Neural-network predictions for real and hypothetical materials

[ML-r2SCAN] Y2IrGa6 (Ama2): shear modulus = 53 GPa
[ML-r2SCAN] PdHf2P2 (P63/mmc, no. 194): shear modulus = 60 GPa
[ML-r2SCAN] LuKTe2 (P63/mmc, no. 194): shear modulus = 19.8 GPa
[ML-r2SCAN] Al10Re2Ca (P-3m1, no. 164): shear modulus = 67 GPa
[ML-PBEsol] Ni12NbSi3 (Im-3m, no. 229): shear modulus = 107 GPa
[ML-PBEsol] SnAgNi2Cu3Mg (Cmmm, no. 65): shear modulus = 44.9 GPa
[ML-r2SCAN+U+rVV10] Ag2RbF5 (C2/c, no. 15): shear modulus = 15.9 GPa
[ML-r2SCAN] Rh3Ni9Mg8La4N28 (Pmmm, no. 47): shear modulus = 72 GPa
[ML-r2SCAN] CrV4S8 (C2/m): shear modulus = 52 GPa
[ML-r2SCAN] Ti3Ni2Au (P4/mmm): shear modulus = 50 GPa
[ML-r2SCAN+rVV10] Ga2Ge2Bi3Sb (R32, no. 155): shear modulus = 22.6 GPa
[ML-r2SCAN] Sn12Ni4Y (Im-3, no. 204): shear modulus = 26.6 GPa